ZrSiO₄(100) with a CuPd(110) overlayer was studied in ML-r2SCAN+rVV10 with HSE06 band edges, where its electron Schottky barrier equals 2.33 eV.